These calculated values have been blurred a little, so none is exact

Crystal & Space group & Case & Theory & Remark & Result \\
\hline
monoclinic HfO2 & P21/c & La occupying one Hf site paired with La occupying one Hf site at nearest-neighbour distance & approximate HSE06 & the host may rearrange around La_Hf–La_Hf(+1); a lower state of La_Hf–La_Hf(+1) may be missing; the host may rearrange around La_Hf–La_Hf(0) & +1/0 charge-state transition energy above the VBM 0.49 eV \\
4H-SiC & - & nearest-neighbor pair of an O_i interstitial and a Sc_Si substitution & approximate HSE06 & - & location of ε(0/-1) above the valence band edge 0.98 eV \\